{"formula": "Ga₂₁Se₆₁Si₄Te₁₄ glass", "xc": "ML-r2SCAN meta-GGA", "remark": "a learned potential made the glass", "εs": 13.6}
{"formula": "ZnBe₄Te₅", "sg": "I4̄, No. 82", "case": "300 K", "xc": "ML-r²SCAN+rVV10", "κ_lat without phonon-isotope scattering [W m-1 K-1]": 29.0}
{"formula": "CaPd₃(0 2 1) slab", "sg": "Pmmn, No. 59", "xc": "ML-r2SCAN meta-GGA", "H₂O adsorption energy (r2SCAN) [eV]": -0.83}
{"formula": "Al2Zn2O5", "sg": "Pbcm", "xc": "ML-r2SCAN meta-GGA", "me* [m0]": 0.36}
{"formula": "Ni2Mg3", "sg": "Cmce", "case": "neutral Ni vacancy, Ni-rich", "xc": "ML-r2SCAN meta-GGA", "ΔEf [eV]": 0.86}
{"formula": "TiTe₂/1L WSSe (S side down) junction", "xc": "ML-r²SCAN+rVV10", "unrelaxed work of adhesion [J m⁻²]": 0.27}
{"formula": "Ba₂P₂PbF₁₆", "sg": "P4/nmm, No. 129", "xc": "ML-r²SCAN+rVV10", "me* [m0]": 1.90}
{"formula": "BiYO₃", "sg": "C2/c, No. 15", "xc": "ML-r²SCAN+rVV10, averaged at 300 K", "avg. mh* [m0]": 4.7}
{"formula": "Rb₃KRe₄Se₁₀", "sg": "R3, No. 146", "case": "temperature: 300", "xc": "ML-r²SCAN+rVV10", "average lattice thermal conductivity κL at 300 K without isotope scattering (Boltzmann transport equation, r2SCAN) [W m-1 K-1]": 0.37}
{"formula": "ZrMn/a-Al₂O₃", "xc": "ML-r2SCAN meta-GGA", "remark": "a learned potential made the glass", "unrelaxed W_sep [J m⁻²]": 3.12}
{"formula": "Pm-3m BaNbO3(110) on R3c Ag3AsS3(11-20)", "xc": "ML-r²SCAN+rVV10 with HSE06 band edges", "remark": "this method failed a lab check", "n-type Schottky barrier height [eV]": 0.42}
{"formula": "Ba₂Hf₃Ga₄O₁₃", "sg": "P2₁, No. 4", "xc": "ML-r2SCAN meta-GGA", "electronic dielectric constant": 3.96}
{"formula": "YPt2 on α-Ga2O3(0001)", "xc": "ML-r²SCAN with HSE06 band edges", "remark": "this method failed a lab check", "n-type Schottky barrier height [eV]": 0.35}
{"formula": "CaYCuTe3", "sg": "P21/m", "case": "at 300 K", "xc": "ML-r²SCAN+rVV10", "κ_lat without phonon-isotope scattering [W m-1 K-1]": 1.45}
{"formula": "Ta₀.₇₅Hf₀.₂₅O₂.₃₇₅ glass", "xc": "ML-r2SCAN meta-GGA", "remark": "a learned potential made the glass", "εs": 18.3}
{"formula": "Bi", "sg": "R3̄m, No. 166", "case": "zirconium dissolved at low concentration", "xc": "ML-r²SCAN+rVV10", "solution energy referenced to the solute's elemental chemical potential [eV]": 0.82}